# Output of a DFT surrogate for possibly hypothetical materials (not simulated directly)

| Compound | Space group | Functional | Valence spin splitting coefficient α [eV Å] |
|---|---|---|---|
| BeB$_2$O$_4$ | Cc, #9 | ML-r2SCAN with spin–orbit coupling | 0.0416 |
| Pb$_3$Zr$_2$SnO$_9$ | P3m1, #156 | ML-r2SCAN with spin–orbit coupling | 0.2754 |
| P$_4$H$_{20}$B$_6$N$_2$O$_{14}$ | P$\bar{1}$, #2 | ML-r2SCAN with spin–orbit coupling | 0.0000 |
| Li7BeIn7Te8Se7 | P1 | ML-r2SCAN with spin–orbit coupling | 0.1790 |
| Sr$_2$Bi$_2$O$_2$Te$_3$ | C2/m, #12 | ML-r2SCAN with spin–orbit coupling | 0.0000 |
| K6CdF8 | R-3 | ML-r2SCAN with spin–orbit coupling | 0.0000 |
| Ba$_5$PbSe$_6$ | C2/m, #12 | ML-r2SCAN with spin–orbit coupling | 0.0000 |
| NaSrYBr$_6$ | P$\bar{3}$1c, #163 | ML-r2SCAN with spin–orbit coupling | 0.0000 |
| Cs$_4$CeO$_4$ | P$\bar{1}$, #2 | ML-r2SCAN with spin–orbit coupling | 0.0000 |
| CsZnPS4 | P21/m | ML-r2SCAN with spin–orbit coupling | 0.0000 |
| Sr$_2$F$_2$S | P$\bar{3}$m1, #164 | ML-r2SCAN with spin–orbit coupling | 0.0000 |
| TaSb$_3$O$_{10}$ | P1, #1 | ML-r2SCAN with spin–orbit coupling | 0.0685 |
| Cu2InBTe4 | I-4 | ML-r2SCAN with spin–orbit coupling | 0.2240 |
| KIBr$_4$ | C2/c, #15 | ML-r2SCAN with spin–orbit coupling | 0.0000 |
| CuAlAt$_4$ | I$\bar{4}$, #82 | ML-r2SCAN with spin–orbit coupling | 0.1375 |
| Ti6H15N3OP2 | P-3 | ML-r2SCAN with spin–orbit coupling | 0.0000 |